Neural-network predictions for materials that may not exist:

crystalline Zr3WC4 on amorphous Al2O3 by ML-r2SCAN (remark: a learned potential made the glass) → unrelaxed work of adhesion 1.4 J/m²